A fitted model's guesses for real and hypothetical materials (not simulated directly):

Q: What does ML-r2SCAN+rVV10 give for La12As3SN4 (space group C2/c, monoclinic)?
A: The formation energy from the elements is -1.40 eV/atom.

Q: What does ML-r2SCAN meta-GGA give for Ga2RuPt (space group P4/mmm, tetragonal)?
A: The formation energy from the elements is -0.50 eV/atom.

Q: What does ML-r2SCAN meta-GGA give for Zn2Al2Sc (space group Cmmm, orthorhombic)?
A: The formation energy from the elements is -0.32 eV/atom.

Q: What does ML-r2SCAN+rVV10 give for La2LiO3 (space group P-3m1, trigonal)?
A: The formation energy from the elements is -3.04 eV/atom.